Estimates, from a fitted model

# ML-estimated linear coefficient of thermal expansion [10⁻⁶/K]; ML-estimated Debye temperature θ_D [K]
Cd0.8Sr0.2F2 (cadmium strontium fluoride): 19 320
Cu0.45Ag0.001I1.549: 29 124
YbZrF6 (ytterbium zirconium fluoride): 4.5 287
Ta4Zn8In3Ag3O24: 7.2 367
Sr2Ca2Sb2O: 16 271
SnAl2GeSe6: 11 206
RhB: 9 517
MgAl2Zn2AsP3: 8 387
FeCoSiO4: 9 522
P2SO5: 22 306
Zr2Pt intermetallic: 11 204
PbFe0.46Ge0.54O3: 8 280
SrLu2: 15 152
SiPd3: 13 320
KAl(WO4)2 (C2/c, monoclinic): 12 312
Fe2SO2: 13 384
TiSiS4: 13 313
Ba4Cl6S: 25 208
PtSe1.8O0.2: 10 209
Na1.99Ca1.01CdSb2 (sodium calcium cadmium antimonide): 21 234
Mn0.46Zn0.54O (manganese zinc oxide): 8 448
CaCu3Ti3.5Fe0.5O12: 9 621
Na2Mg2Cu3F12 (sodium magnesium copper fluoride): 16 431
TaN6 (tantalum nitride): 24 254